Surrogate-model predictions

According to estimated HSE06 hybrid DFT, B on Si's site next to P on O's site in Si2N2O in Cmc21 has an E_b (B_Si⁺ + P_O²⁺ -> (B_Si–P_O)³⁺, positive means attraction) of 3.91 eV.
At the estimated HSE06 hybrid DFT level, a Hf vacancy next to Hf-site As in polar orthorhombic hafnia in Pca2₁ shows an E_b (As_Hf⁺ + V_Hf⁰ -> (As_Hf–V_Hf)⁺, positive means attraction) of 0.72 eV.
According to ML-HSE06 hybrid DFT, an interstitial N atom next to Ti-site As in anatase titania in I4₁/amd has an E_b (As_Ti⁺ + Nᵢ⁵⁺ -> (As_Ti–Nᵢ)⁶⁺, positive means attraction) of -0.08 eV.
According to ML-estimated HSE06 hybrid DFT, an interstitial Cu atom next to O-site S in monoclinic zirconium dioxide has an E_b (S_O⁰ + Cuᵢ⁺ -> (S_O–Cuᵢ)⁺, positive means attraction) of 0.63 eV.
According to ML-estimated HSE06 hybrid DFT, Au migration by the interstitial mechanism in ZnSe in F-43m (zinc-blende, charge -1) has a migration barrier of 0.77 eV.
At the ML-HSE06 hybrid DFT level, Nb on Al's site next to Ti on Al's site in rhombohedral LaAlO3 in R-3c (remark: shallow levels aren't counted) shows a (2+/+) level's depth below the conduction band minimum of 1.53 eV.
At the surrogate HSE06 hybrid DFT level, N on O's site next to Se on O's site in alpha-Al2O3 in R-3c (remark: shallow levels aren't counted) shows a (+/0) level relative to the valence band maximum of 2.74 eV.
According to ML-HSE06 hybrid DFT, Sc on Si's site next to interstitial O in 4H-SiC in P63mc (remark: shallow levels aren't counted) has an acceptor ionization energy (0/−) of 1.07 eV.